Cd(0001) on BaO(001) (rock salt structure) / ML-r2SCAN+rVV10 with HSE06 band edges / n-type barrier height: 1.4 eV
interface between CuPd(110) and MgGa$_{2}$O$_{4}$(001) / ML-r2SCAN+rVV10 with HSE06 band edges / n-type barrier height: 1.9 eV
Ru(0001) on Mg2SiO4(100) (olivine structure) / ML-r2SCAN+rVV10 with HSE06 band edges / n-type barrier height: 3.4 eV
interface between CuPd(110) and Nb$_{2}$O$_{5}$(111) / ML-r2SCAN+rVV10 with HSE06 band edges / n-type barrier height: 0.7 eV
interface between La(111) and Si-terminated La$_{2}$SiO$_{5}$(010) / ML-r2SCAN+rVV10 with HSE06 band edges / n-type barrier height: 1.2 eV
interface between CuZn(110) and WO$_{3}$(010) / ML-r2SCAN+rVV10 with HSE06 band edges / n-type barrier height: 0.0 eV
CuPd(110) on La2O3(0001) (A-type sesquioxide structure) / ML-r2SCAN+rVV10 with HSE06 band edges / n-type barrier height: 2.7 eV
interface between TiAl(101) and Nb$_{2}$O$_{5}$(100) / ML-r2SCAN+rVV10 with HSE06 band edges / n-type barrier height: 0.3 eV
interface between Co(0001) and CaMoO$_{4}$(001) / ML-r2SCAN+rVV10 with HSE06 band edges / n-type barrier height: 0.7 eV
CuPd(110) on SnO2-ended BaSnO3(001) (cubic perovskite structure) / ML-r2SCAN+rVV10 with HSE06 band edges / n-type barrier height: 0.4 eV
interface between Rh(111) and LaScO$_{3}$(100) / ML-r2SCAN+rVV10 with HSE06 band edges / n-type barrier height: 2.8 eV
interface between Ce(001) and LaScO$_{3}$(001) / ML-r2SCAN+rVV10 with HSE06 band edges / n-type barrier height: 1.3 eV